{"compound": "amorphous W63Zr23Al10Cu4", "method": "ML-DFT (r2SCAN)", "remark": "a learned potential made the glass", "formation energy [eV atom⁻¹]": 0.24}
{"compound": "amorphous Si95Ba5 oxynitride with 71% N", "method": "ML-r2SCAN+rVV10", "remark": "a learned potential made the glass", "formation energy [eV atom⁻¹]": -1.56}
{"compound": "a-Ni62B22Ti16", "method": "ML-DFT (r2SCAN)", "remark": "a learned potential made the glass", "formation energy [eV atom⁻¹]": -0.29}
{"compound": "non-crystalline B0.66Zr0.22Si0.12O1.11N0.37", "method": "ML-r2SCAN+rVV10", "remark": "a learned potential made the glass", "formation energy [eV atom⁻¹]": -2.34}